We used a machine-learned model to estimate what the named method would give for every value below; these are not calculations or measurements. Some random noise has been added.

[estimated r2SCAN meta-GGA] The work of separation (relaxed separated slabs minus the joined interface, per unit area, with the impurity on its preferred side) for Al$_{2}$O$_{3}$ (11$\bar{2}$0) (corundum structure) coated with Ta (110), with C at an areal density of 12.6 nm^-2 at the boundary (remark: not checked against measurements) is about 1.2 J/m^2.
In the case of an interface holding 9.7 N atoms per square nanometre between K (110) and YB$_{6}$ (111) (calcium hexaboride structure) (remark: this method has passed no lab check, and failed one on pairs that react), the separation energy per unit area (after relaxation, impurity kept on the side that minimizes the energy) from estimated r2SCAN+rVV10 is 1.6 J/m^2.
For an interface holding O impurities at 6.0e14 cm⁻² between In (101) and ScB$_{2}$ (10$\bar{1}$1) (aluminium diboride structure) (remark: not checked against measurements), the estimated r2SCAN meta-GGA relaxed work of adhesion is 0.8 J/m^2.
Note on an overlayer of Ru (0001) on B-terminated VB$_{2}$ (0001) (aluminium diboride structure) with an amount of N equivalent to 0.44 ML at the buried interface (remark: this method has passed no lab check, and failed one on pairs that react): film-substrate work of separation (including relaxation, with the impurity remaining on the surface where it is more stable) with estimated r2SCAN+rVV10 is 2.8 J/m^2.
